Estimates, from a fitted model

Columns: ML-estimated lattice constant a [nm]; ML-estimated thermal conductivity [W m⁻¹ K⁻¹]; ML-estimated volume per atom [Å³]; ML-estimated bulk modulus K [GPa]
hexagonal Er4Eu [P63/mmc] = 0.5153 6.7 35.1 27.8
BaYbAlCaO5 [P4mm] = 0.5831 2.99 13.52 118
cubic Fe4Lu3B13 [Pm-3n] = 0.5601 18.5 9.13 219
Y6Zn7 [R-3m] = 0.3903 16.8 22.5 65
tetragonal SnZnK2Se4 [I-42m] = 0.808 0.90 27.3 21.5
cubic FeGeRuW [Fm-3m] = 0.6293 8.7 13.43 240
tetragonal Cu2CdGe0.3Sn0.7Se4 [I-42m] = 0.5813 2.12 23.9 61
MnPCd [P4/nmm] = 0.3948 3.26 17.82 65